These calculated values have been blurred a little, so none is exact

formula; symmetry; system; theory; remark; result
hafnium zirconate (HfZrO4); Pc, #7; complex of an yttrium atom occupying a zirconium lattice site and an aluminum atom occupying a zirconium lattice site, long-range-ordered alloy; approximate HSE06; -; association energy for E_F at the CBM (> 0 is attractive) -0.38 eV
wurtzite gallium(III) nitride; P63mc, #186; complex of the lithium interstitial and a carbon atom occupying a nitrogen lattice site; approximate HSE06; the host may rearrange around C_N(+3); association energy for E_F at the VBM (> 0 is attractive) 0.17 eV
diamond cubic elemental silicon; -; complex of the hydrogen interstitial and substitutional phosphorus; approximate HSE06; -; association energy for P_Si^+ + H_i^- ⇌ (P_Si–H_i)^0 (> 0 is attractive) 1.14 eV
m-hafnium dioxide; -; complex of a lanthanum atom occupying a hafnium lattice site and a lanthanum atom occupying a hafnium lattice site; approximate HSE06; "the host may rearrange around La_Hf–La_Hf(+1); a lower state of La_Hf–La_Hf(+1) may be missing; the host may rearrange around La_Hf(+2)"; association energy for Fermi level at the host's own trapped hole's level (> 0 is attractive) 0.43 eV
quartz (silicon dioxide); P3221, #154; complex of a hafnium atom occupying a silicon lattice site and a carbon atom occupying a silicon lattice site; approximate HSE06; C_Si–Hf_Si can rearrange into a lower defect; association energy for E_F at midgap (> 0 is attractive) 0.79 eV